Neural-network predictions for real and hypothetical materials (not simulated directly).

1. InₓAl₁₋ₓN (x = 0.25)/AlₓGa₁₋ₓN (x = 0.0625) heterostructure, pseudomorphic on GaN(0001): ML-HSE06 + spin-orbit coupling (remark: this method failed a lab check) conduction band discontinuity ΔE_c (positive if higher in Al₀.₀₆₂₅Ga₀.₉₃₇₅N) 0.00 eV